Surrogate-model predictions

Task: estimate the ML-predicted HSE06 result for substitutional Te on the Si site paired with substitutional vanadium on the Si site in 4H-SiC (remark: shallow levels aren't counted).
Answer: (0/-) defect level above the top of the valence band 2.73 eV

Q: What does ML-predicted HSE06 give for the S_O substitutional defect next to the H interstitial in bixbyite In2O3 (remark: shallow levels aren't counted)?
A: The transition level above valence band (+7/+5) is 0.38 eV.

Task: estimate the ML-predicted HSE06 result for the Zn_Hf-F_i complex in Hf0.5Zr0.5O2 in hafnia's polar orthorhombic form, with Hf and Zr in alternate (001) planes (remark: shallow levels aren't counted).
Answer: -1/-3 thermodynamic level (from VBM) 1.75 eV

Q: What does ML-estimated HSE06 give for the 1NN complex of the Zn_Ga substitutional defect with an interstitial Mn atom in β-Ga2O3 (remark: shallow levels aren't counted)?
A: The transition level above valence band (0/-1) is 4.04 eV.

Task: estimate the surrogate HSE06 result for the Cu_In-F_i pair in ZB InP (remark: shallow levels aren't counted).
Answer: ε(+1/0) − E_V 0.04 eV

Q: What does estimated HSE06 give for calcium substituting for gallium beside carbon in place of one nitrogen atom in wurtzite GaN (space group P63mc) (remark: shallow levels aren't counted)?
A: The transition level for +2/0 relative to the VBM is 0.8 eV.

Q: What does estimated HSE06 give for a vacant tungsten site paired with a manganese interstitial in bulk 2H-WSe2 (remark: shallow levels aren't counted)?
A: The transition level above valence band (+1/0) is 0.48 eV.

Task: estimate the surrogate HSE06 result for Ag on Zr's site next to a vacancy of Zr in zircon, ZrSiO4 (remark: shallow levels aren't counted).
Answer: transition level above valence band (-1/-2) 1.88 eV

Q: What does ML-predicted HSE06 give for a complex of one Ga atom in an interstitial position and one Cu atom in an interstitial position at nearest-neighbour separation in In0.5Ga0.5As, with In and Ga in alternate (001) planes (the real alloy is mostly random) (remark: shallow levels aren't counted)?
A: The position of the +2/0 level above the VBM is 0.56 eV.

Q: What does ML-predicted HSE06 give for an extra Ni atom between lattice sites and Na at an interstitial site on neighbouring sites in rutile SnO2 (remark: shallow levels aren't counted)?
A: The transition level above valence band (+3/+2) is 1.58 eV.

Q: What does estimated HSE06 give for Si on F's site next to Y on Ca's site in fluorite CaF2 (remark: shallow levels aren't counted)?
A: The ε(+2/+1) referenced to the valence band edge is 4.13 eV.

Q: What does surrogate HSE06 give for a Li_i interstitial beside substitutional Sr on the Ge sublattice in diamond-cubic Ge (space group Fd-3m) (remark: shallow levels aren't counted)?
A: The energy of the 0/-1 transition above the valence band top is 0.25 eV.

Q: What does surrogate HSE06 give for Sn substituting for In beside Cd substituting for In in crystalline InGaZnO4, with Ga and Zn ordered in rows (remark: shallow levels aren't counted)?
A: The (+1/0) level measured from the valence band maximum is 0.26 eV.

Task: estimate the ML-predicted HSE06 result for the Si_Zr-Te_O complex in monoclinic ZrO2 (remark: shallow levels aren't counted).
Answer: transition level for +4/+2 relative to the VBM 1.39 eV

Q: What does ML-HSE06 give for one Ni atom in an interstitial position paired with Nb on the Hf sublattice at nearest-neighbour distance in baddeleyite-type HfO2 (remark: shallow levels aren't counted)?
A: The transition level for +2/+1 relative to the VBM is 2.88 eV.

Task: estimate the ML-estimated HSE06 result for Al on La's site next to Te on O's site in hexagonal La2O3 (space group P-3m1) (remark: shallow levels aren't counted).
Answer: transition level for +2/0 relative to the VBM 1.98 eV